These calculated values have been blurred a little, so none is exact

approximate HSE06 predicts that one O atom in an interstitial position paired with the B_Si substitutional defect at nearest-neighbour distance in silicon has an association energy for B_Si(-1) + O_i(0) → B_Si–O_i(-1) of 0.27 eV. approximate HSE06 predicts that the 1NN complex of a single Ca atom replacing Zr with the Nb_Zr substitutional defect in monoclinic ZrO2 (remark: the host may rearrange around Ca_Zr–Nb_Zr(+1); the host may rearrange around Ca_Zr(0)) has an energy released by the reaction Ca_Zr(0) + Nb_Zr(+1) → Ca_Zr–Nb_Zr(+1) of 0.35 eV. approximate HSE06 gives a La_Al substitution paired with magnesium replacing an aluminum atom in α-Al2O3 an equilibrium binding energy at the conduction band's bottom of 0.04 eV. approximate HSE06 gives Be on Si's site next to Ga on Si's site in 4H-SiC a binding energy, neutral complex from neutral partners of -0.08 eV. approximate HSE06 predicts that a complex of the H_i defect and P substituting for Si at nearest-neighbour separation in orthorhombic Si2N2O has a binding energy (positive if they attract) (P_Si(+1) + H_i(-1) → P_Si–H_i(0)) of 1.41 eV. approximate HSE06 predicts that the Si-on-Hf substitution immediately neighbouring the O_i defect in HfZrO4 (Pc) (an ordered alloy) has a transition level above valence band (+2/0) of 1.01 eV. approximate HSE06 gives Ca replacing a Hf atom paired with an extra, interstitial Li atom in baddeleyite-type HfO2 (remark: the host may rearrange around Ca_Hf(0)) a binding energy in the neutral charge state of 4.2 eV. approximate HSE06 predicts that a complex of O at a N site and O replacing a N atom in beta-Si3N4 (P63/m) (remark: the host may rearrange around O_N(0)) has a neutral-state association energy of 1.87 eV. approximate HSE06 predicts that C on N's site next to Sn on Ga's site in wurtzite GaN has an energy gain upon C_N(0) + Sn_Ga(+1) → C_N–Sn_Ga(+1) of 0 eV. approximate HSE06 gives a vacant O site next to a V_O vacancy in bixbyite Sc2O3 a binding energy of the complex formed via v_O(+1) + v_O(+2) → v_O–v_O(+3) of -0.73 eV. approximate HSE06 gives a complex of C on the N site and a Zn atom occupying an Al site in wurtzite AlN (P63mc) a neutral binding energy of 1.1 eV. approximate HSE06 gives a complex of substitutional Mg on the In sublattice and Sn substituting for In in cubic In2O3 a binding energy associated with Mg_In(-1) + Sn_In(+1) → Mg_In–Sn_In(0) of 0.16 eV. approximate r2SCAN gives silicon hopping via vacancies in GaSb (F-43m) (zinc-blende, on Ga's site, paired with a vacancy of Ga, charge -2) an activation energy for migration (in all three dimensions) of 1.38 eV. approximate HSE06 predicts that F in place of one O atom paired with a Mg atom occupying a Ti site in anatase TiO2 (remark: the host may rearrange around F_O–Mg_Ti(+1)) has a binding energy (positive if they attract) (F_O(+1) + Mg_Ti(0) → F_O–Mg_Ti(+1)) of 0.62 eV. approximate HSE06 predicts that N substituting for O adjacent to Al substituting for La in hexagonal La2O3 (remark: N_O(+4) may not be converged) has a stabilization energy of the pair in Al_La(0) + N_O(+4) → Al_La–N_O(+4) of 0.84 eV. approximate HSE06 predicts that a C atom occupying an O site next to Zr substituting for Ga in β-Ga2O3 (remark: C_O–Zr_Ga(+4) has rearranged away from the named sites; C_O–Zr_Ga(+4) may not be converged) has a binding energy (positive if they attract) (C_O(+3) + Zr_Ga(+1) → C_O–Zr_Ga(+4)) of -0.74 eV.